A fitted model's guesses (not first-principles results).

When CrVF7 (001) (P-1, #2) is calculated with ML-r²SCAN+U, the surface energy σ is 0.42 J/m2.

When the ZrBi/ZnO(10-10) interface is calculated with ML-r²SCAN with HSE06 band edges (remark: this method failed a lab check), the barrier height ΦBn is -0.44 eV.

When the B2 HoRh(110)/tetragonal BaZrN2(001) interface, lattice match 2 is calculated with ML-r²SCAN+rVV10 with HSE06 band edges (remark: this method failed a lab check; 4f levels left out), the barrier height ΦBn is 0.29 eV.

When a Hf_Lu center in LuPO4 (lutetium phosphate) (I4_1/amd, #141) (in the growth that favours it most) is calculated with ML-r²SCAN with HSE06 band edges (remark: further charges may be stable), the E_form (EF at midgap) is 0.15 eV.

We ran ML-r²SCAN with HSE06 band edges on interstitial H in MgGeO3 (Pbca) (in the growth that favours it most) (remark: further charges may be stable) and found that its E_form (EF at midgap) is 0.25 eV.

We ran ML-r²SCAN+U on Ba2La2NiTe2O12 (R-3) (at 300 K) and found that its lattice thermal conductivity without isotope scattering is 2.98 W m⁻¹ K⁻¹.

We ran ML-r²SCAN+rVV10 on Cs2LiW2NS6 (C2/c, #15) and found that its estimated VBM–CBM gap is 2.08 eV.

When Ce2GeO2 (0001) (P6_3/mmc, #194) is calculated with ML-r²SCAN+D4, the work function is 3.08 eV.

When Tl3Cd on a-HfSiO4 is calculated with ML-r2SCAN meta-GGA (remark: a learned potential made the glass; this method failed a lab check), the effective work function is 3.99 eV.

When MgAl3PTe4 (P1, #1) is calculated with ML-r2SCAN meta-GGA, the shear modulus G is 21.7 GPa.

We ran ML-r2SCAN meta-GGA on Mg7Zn4HgSb8 (Ibam, #72) and found that its intraband plasma frequency is 1.15 eV.

When CaAg2As2 (001) (I4/mmm, #139) is calculated with ML-RPBE, the energy of hydrogen adsorption with the revised Perdew–Burke–Ernzerhof (RPBE) functional is 0.27 eV.

When the LaInO3–PbSnO3 heterointerface, (001) orientation, at the in-plane lattice constant of BaHf0.75Sn0.25O3 is calculated with an ML model of a dielectric-dependent hybrid + SOC (remark: this method failed a lab check), the ΔEc (PbSnO3 relative to LaInO3) is -1.34 eV.

We ran ML-r2SCAN meta-GGA on Al2Cu3ZnGa4 (P-4m2, #115) and found that its formation enthalpy is -0.08 eV atom⁻¹.

We ran ML-HSE06 + SOC on ZnS0.25Se0.75/In0.125Al0.375Ga0.5As0.75Sb0.25 on MgS(001) (remark: this method failed a lab check) and found that its ΔEc (In0.125Al0.375Ga0.5As0.75Sb0.25 relative to ZnS0.25Se0.75) is 0.16 eV.

When Ni5PtZn2 (I4/mmm, #139) is calculated with ML-r2SCAN meta-GGA, the intraband plasma frequency is 4.62 eV.